Machine-learning estimates, not calculations

1. CsCl-type HoHg(110) on top of tetragonal Ag$_2$BaGeS$_4$(110): ML-estimated r2SCAN+rVV10 (remark: this method failed a lab check: work of separation) ideal work of separation (W$_{sep}$) 2.03 J/m²
2. Cd(0001) on SnO2-ended BaSnO3(001) (cubic perovskite structure): ML-estimated r2SCAN+rVV10 (remark: this method failed a lab check: a work of adhesion's change between two substrates) separation work 1.03 J/m²
3. hexagonal Ta$_2$AlC(0001) on top of hexagonal Nb$_3$S$_4$(10$\bar{1}$0): ML-estimated r2SCAN+rVV10 ideal work of separation (W$_{sep}$) 2.69 J/m²
4. tetragonal BaTiO$_3$(100) on top of orthorhombic InGaN$_2$(100) [wurtzite (11-20)]: ML-estimated r2SCAN+rVV10 ideal work of separation (W$_{sep}$) 2.64 J/m²
5. monoclinic Ta$_6$S(001) on top of ferroelectric orthorhombic HfO$_2$(110): ML-estimated r2SCAN+rVV10 (remark: this method failed a lab check: work of separation) ideal work of separation (W$_{sep}$) 2.65 J/m²
6. rhombohedral Y$_2$C(10$\bar{1}$4) on top of hexagonal NiSb(10$\bar{1}$0): ML-estimated r2SCAN+rVV10 ideal work of separation (W$_{sep}$) 1.83 J/m²
7. Rb₂PtCl₆(110) covered by Ca₃SnO(110): ML-estimated r2SCAN+rVV10 ideal work of separation (W$_{sep}$) 1.47 J/m²
8. cubic Pd$_{16}$S$_7$(110) on top of β-KBiS$_2$(10$\bar{1}$4): ML-estimated r2SCAN+rVV10 (remark: this method failed a lab check: work of separation) ideal work of separation (W$_{sep}$) 1.28 J/m²
9. B2 YAg(111) on top of orthorhombic MgB$_4$(100): ML-estimated r2SCAN+rVV10 (remark: this method failed a lab check: work of separation) ideal work of separation (W$_{sep}$) 2.63 J/m²
10. B$_{27}$-TiB(210) on top of cubic BP(100): ML-estimated r2SCAN+rVV10 (remark: this method failed a lab check: work of separation) ideal work of separation (W$_{sep}$) 4.14 J/m²
11. I4/mcm Mo2B(101) on P63/mmc Re(10-10): ML-estimated r2SCAN+rVV10 ideal work of separation (W$_{sep}$) 5.98 J/m²
12. rhombohedral Ni$_3$Se$_2$(10$\bar{1}$1) on top of AlB2-type YSi$_2$(10$\bar{1}$1): ML-estimated r2SCAN+rVV10 ideal work of separation (W$_{sep}$) 1.29 J/m²